Ca₂Li₃TaO₆ (space group C2/m, no. 12), 300 K by ML-r²SCAN -> isotopically pure lattice thermal conductivity 2.62 W/(m·K)
YGaAl₂O₆ (space group C2/c, no. 15), 300 K by ML-r²SCAN -> isotopically pure lattice thermal conductivity 5.4 W/(m·K)
KPO₂S (space group P-1, no. 2), 300 K by ML-r2SCAN+rVV10 -> isotopically pure lattice thermal conductivity 0.79 W/(m·K)
Ca₂LaAgAsBr₅ (space group P-3m1, no. 164), 300 K by ML-r2SCAN+rVV10 -> isotopically pure lattice thermal conductivity 1.07 W/(m·K)
Na2InGaS4 (space group Pnma) by ML-r²SCAN -> mean κ_lat at 300 K with no phonon–isotope scattering (r2SCAN phonon BTE) 1.20 W/(m·K)
Mg2Ge (space group Pnma), at 300 K by ML-r²SCAN -> isotopically pure lattice thermal conductivity 1.98 W/(m·K)
Sr(VO)2(PO4)2 (space group P-1), at 300 K by ML-r2SCAN+U -> isotopically pure lattice thermal conductivity 3.9 W/(m·K)
Cu18Sc17VO36 (space group P-3m1), at 300 K by ML-r²SCAN -> isotopically pure lattice thermal conductivity 10.4 W/(m·K)
MgBeSiO₄ (space group P1, no. 1), temperature: 300 by ML-r²SCAN -> mean κ_lat at 300 K with no phonon–isotope scattering (r2SCAN phonon BTE) 16.5 W/(m·K)
MgInGaSe4 (space group I-4), at 300 K by ML-r²SCAN -> isotopically pure lattice thermal conductivity 5.5 W/(m·K)
BaPtO3 (space group P63/mmc), at 300 K by ML-r²SCAN -> isotopically pure lattice thermal conductivity 12.4 W/(m·K)
Sr5Zn3Hg2Se4S6 (space group P3121), at 300 K by ML-r²SCAN -> isotopically pure lattice thermal conductivity 0.83 W/(m·K)
KThF₅ (space group C2/c, no. 15), 300 K by ML-r²SCAN -> isotopically pure lattice thermal conductivity 1.41 W/(m·K)
Al2TaSbO8 (space group Imm2) by ML-r²SCAN -> mean κ_lat at 300 K with no phonon–isotope scattering (r2SCAN phonon BTE) 20.6 W/(m·K)
ordered SrTe₀.₅Se₀.₅ (space group R-3m, no. 166), 300 K by ML-r2SCAN+rVV10 -> isotopically pure lattice thermal conductivity 7.0 W/(m·K)
ZnSb₂ (space group P2₁/c, no. 14), temperature: 300 by ML-r²SCAN -> mean κ_lat at 300 K with no phonon–isotope scattering (r2SCAN phonon BTE) 7.3 W/(m·K)
CuCdAlS₃ (space group Cm, no. 8), temperature: 300 by ML-r2SCAN+rVV10 -> mean κ_lat at 300 K with no phonon–isotope scattering (r2SCAN phonon BTE) 5.7 W/(m·K)
Mg₂CoLa₃S₈ (space group R-3m, no. 166), 300 K by ML-r²SCAN -> isotopically pure lattice thermal conductivity 3.21 W/(m·K)
CsK2Au3P2 (space group R-3m) by ML-r2SCAN+rVV10 -> mean κ_lat at 300 K with no phonon–isotope scattering (r2SCAN phonon BTE) 0.75 W/(m·K)
Mg₂RuH₄ (space group Cmcm, no. 63), 300 K by ML-r²SCAN -> isotopically pure lattice thermal conductivity 7.3 W/(m·K)
AgYTe₂ (space group P-42₁m, no. 113) by ML-r²SCAN -> mean κ_lat at 300 K with no phonon–isotope scattering (r2SCAN phonon BTE) 1.12 W/(m·K)
Hf6Te2Mo3S18 (space group C2/m), at 300 K by ML-r2SCAN+rVV10 -> isotopically pure lattice thermal conductivity 5.9 W/(m·K)
AgMgGaS₃ (space group I-42d, no. 122), temperature: 300 by ML-r²SCAN -> mean κ_lat at 300 K with no phonon–isotope scattering (r2SCAN phonon BTE) 1.81 W/(m·K)
CsSc₂AgS₄ (space group Pba2, no. 32), 300 K by ML-r2SCAN+rVV10 -> isotopically pure lattice thermal conductivity 1.41 W/(m·K)